Estimated by a model fitted to DFT

| Crystal | Space group | System | Functional | Result |
|---|---|---|---|---|
| rhombohedral LaAlO3 | - | substitutional F on the O sublattice paired with S replacing an O atom | ML-estimated HSE06 | binding energy with pair and constituents neutral 0.19 eV |
| monoclinic ZrO2 | P21/c | Mo on the Zr sublattice with Si substituting for Zr as its nearest neighbour | ML-predicted HSE06 | binding energy (positive if they attract) (Mo_Zr(-1) + Si_Zr(-1) → Mo_Zr–Si_Zr(-2)) 0.01 eV |
| tetragonal SrTiO3 | - | one P atom in place of a host Ti atom with Be at an interstitial site as its nearest neighbour | ML-HSE06 | complex binding energy for total charge +1 0.54 eV |
| β-Ga2O3 | - | one Cl atom in place of a host O atom as a nearest neighbour of Ni at an interstitial site | ML-predicted HSE06 | pair binding energy (Cl_O(+1) + Ni_i(0) → Cl_O–Ni_i(+1)) 0.08 eV |
| bixbyite Sc2O3 | - | N replacing an O atom paired with interstitial C | ML-estimated HSE06 | binding energy (positive if they attract) (N_O(-1) + C_i(0) → N_O–C_i(-1)) 0.98 eV |
| Ge-I | - | Bi substituting for Ge paired with O at a Ge site | ML-predicted HSE06 | binding energy (positive if they attract) (Fermi level at the conduction band's bottom) 1.61 eV |
| cubic In2O3 | - | complex of Zr in place of one In atom and a Be atom at an interstitial site | estimated HSE06 | binding energy at E_F = mid-gap -0.73 eV |
| zinc-blende GaAs | F-43m | Ca_Ga substitution beside carbon replacing an arsenic atom | ML-HSE06 | binding energy (positive if they attract) (C_As(-1) + Ca_Ga(-1) → C_As–Ca_Ga(-2)) -0.04 eV |
| cubic Y2O3 | Ia-3 | complex of Se on the O site and a vacant O site | surrogate HSE06 | charge-conserving binding energy for Se_O(0) + v_O(+2) → Se_O–v_O(+2) 0.88 eV |
| monoclinic HfO2 | - | C_i defect and Ba substituting for Hf side by side | estimated HSE06 | binding energy (attraction positive) for Ba_Hf(0) + C_i(+4) → Ba_Hf–C_i(+4) 0.68 eV |
| beta-Si3N4 | P63/m | complex of the N vacancy and a Li atom at an interstitial site | ML-HSE06 | stabilization energy of the pair in v_N(+1) + Li_i(+1) → v_N–Li_i(+2) -0.18 eV |
| α-quartz SiO2 | - | Nb on Si's site next to interstitial Cu | ML-HSE06 | energy released by the reaction Nb_Si(0) + Cu_i(-1) → Nb_Si–Cu_i(-1) 1.42 eV |
| rutile SnO2 | - | W on the Sn sublattice and the C_O substitutional defect on neighbouring sites | ML-HSE06 | binding energy (positive if they attract) (C_O(+2) + W_Sn(+2) → C_O–W_Sn(+4)) -0.78 eV |
| α-Al2O3 | - | F_O-Sr_Al pair | ML-predicted HSE06 | binding energy of the neutral pair 8.01 eV |
| w-aluminium nitride | - | hydrogen interstitial next to a vanadium interstitial | surrogate HSE06 | association energy for neutral defects (positive if bound) 3.24 eV |
| wurtzite GaN | P63mc | S_N substitutional defect adjacent to one Ta atom in place of a host Ga atom | ML-HSE06 | complex binding energy, S_N(+1) + Ta_Ga(+2) → S_N–Ta_Ga(+3) -1.27 eV |
| hexagonal La2O3 | - | one Co atom in an interstitial position directly beside P occupying one La site | surrogate HSE06 | binding energy (attraction positive) for P_La(-2) + Co_i(+1) → P_La–Co_i(-1) 1.64 eV |
| InGaZnO4 | P2/m | As substituting for O next to W substituting for Zn, an ordered alloy | ML-estimated HSE06 | binding energy associated with As_O(0) + W_Zn(+2) → As_O–W_Zn(+2) 1.58 eV |
| B4 ZnO | - | Te on O's site next to interstitial Li | ML-HSE06 | charge-conserving binding energy for Te_O(+1) + Li_i(+1) → Te_O–Li_i(+2) -0.04 eV |
| Hf0.5Zr0.5O2 in hafnia's polar orthorhombic form, with Hf and Zr in alternate (001) planes | - | La replacing a Zr atom paired with Li at a Hf site | ML-predicted HSE06 | Fermi-level-dependent binding energy at mid-gap -0.16 eV |
| zinc-blende GaSb | F-43m | nearest-neighbour configuration of Cu substituting for Ga and substitutional N on the Sb site | estimated HSE06 | binding energy of the pair in charge state -1 0.22 eV |
| 4H-SiC | P63mc | Fe_C-F_i complex | ML-HSE06 | binding energy (attraction positive) for Fe_C(0) + F_i(-1) → Fe_C–F_i(-1) 1.04 eV |
| fluorite CaF2 | - | C occupying one Ca site immediately neighbouring Mg at a site normally held by Ca | estimated HSE06 | binding energy (positive if they attract) (C_Ca(0) + Mg_Ca(0) → C_Ca–Mg_Ca(0)) 0.51 eV |
| fluorite CeO2 | - | P substituting for O with one Mg atom in place of a host Ce atom as its nearest neighbour | ML-estimated HSE06 | energy lowering upon pairing, Mg_Ce(-2) + P_O(-1) → Mg_Ce–P_O(-3) 0.49 eV |
| diamond cubic Si | Fd-3m | Bi on a lattice site paired with vanadium on a lattice site | ML-estimated HSE06 | binding energy for neutral defects (energy cost of separating the pair) 1.05 eV |
| h-BN | P63/mmc | Si_B substitution beside a C atom occupying a N site | ML-estimated HSE06 | complex binding energy, C_N(-1) + Si_B(-1) → C_N–Si_B(-2) -0.38 eV |
| zinc-blende AlAs | - | Sr on the Al sublattice adjacent to one P atom in place of a host Al atom | ML-predicted HSE06 | energy gain upon P_Al(+1) + Sr_Al(-1) → P_Al–Sr_Al(0) 0.7 eV |
| zinc-blende InP | - | W at a site normally held by In and a single N atom replacing P on neighbouring sites | ML-predicted HSE06 | complex binding energy with E_F at the conduction band's bottom 0.51 eV |
| bulk 2H-WS2 | - | substitutional Na on the W site paired with O occupying one S site at nearest-neighbour distance | ML-HSE06 | stabilization energy of the pair in Na_W(-3) + O_S(0) → Na_W–O_S(-3) 0.8 eV |
| B1 MgO | - | titanium on the magnesium site next to yttrium in place of one magnesium atom | ML-predicted HSE06 | binding energy (positive if they attract) (Ti_Mg(0) + Y_Mg(+1) → Ti_Mg–Y_Mg(+1)) 0.23 eV |
| CuAu-type InGaAs2 | - | P replacing a Ga atom next to Y substituting for Ga, an ordered alloy | estimated HSE06 | energy gain upon P_Ga(0) + Y_Ga(0) → P_Ga–Y_Ga(0) 0.25 eV |
| anatase TiO2 | I41/amd | H_i defect directly beside a single Cl atom replacing O | ML-predicted HSE06 | binding energy (positive if they attract) (Cl_O(+3) + H_i(+1) → Cl_O–H_i(+4)) -0.14 eV |